Within ML-RPBE, the (010) monoclinic CrN24Si17 surface (Pm) is found to have an Ead of H using RPBE of -1.0 eV.